Estimated by a model fitted to DFT

Task: estimate the ML-predicted HSE06 result for a P atom occupying an O lattice site adjacent to a Ca atom occupying a Hf lattice site in baddeleyite-type hafnium(IV) oxide (remark: shallow levels aren't counted).
Answer: ε(5+/3+) − Ev 1.27 eV